Within an ML model of a learned potential, glassy Ge11Si22In18Te49 is found to have a density of 4.97 g/cm³.